Rough figures, taken from calculations and perturbed at random

monoclinic HfO2 (P21/c), Ba on Hf's site next to C on O's site by approximate HSE06 => energy released by the reaction Ba_Hf(-2) + C_O(-2) → Ba_Hf–C_O(-4) -1.97 eV
silicon, Li at an interstitial site immediately neighbouring a single Si vacancy by approximate HSE06 (remark: the atom fills the vacancy) => binding energy (positive if they attract) (v_Si(-1) + Li_i(+1) → v_Si–Li_i(0)) 0.61 eV
α-Al2O3, Ge on the Al sublattice adjacent to a vacancy left by a missing Al atom by approximate HSE06 (remark: Ge_Al–v_Al can rearrange into a lower defect; v_Al can rearrange into a lower defect) => neutral binding energy 5.37 eV
cassiterite (SnO2), Ga on Sn's site next to a vacancy of O by approximate HSE06 => binding energy (positive if they attract) (between neutral defects) 2.92 eV
InGaZnO4 (P2/m), complex of one Si atom in place of a host Ga atom and substitutional N on the O site at nearest-neighbour separation, an ordered alloy by approximate HSE06 (remark: N_O(+5) may not be converged) => equilibrium binding energy at the valence band's top -3.04 eV
4H-SiC (P63mc), C_Si-O_i pair by approximate HSE06 (remark: C_Si–O_i(+3) can rearrange into a lower defect; the host may rearrange around C_Si–O_i(+3); C_Si–O_i can rearrange into a lower defect) => pair binding energy for a Fermi level at the valence band's top 2.33 eV
wurtzite GaN, one H atom in an interstitial position directly beside an empty Ga lattice site by approximate HSE06 => binding energy (positive if they attract) (between neutral defects) 4.96 eV
wurtzite ZnO, Cu atom occupying a Zn site next to Si in place of one Zn atom by approximate HSE06 => binding energy in the neutral charge state 0.78 eV